Estimated by a model fitted to DFT

HfO2 in Pca21, C_Hf-Si_O complex / ML-predicted HSE06 / binding energy with pair and constituents neutral 3.6 eV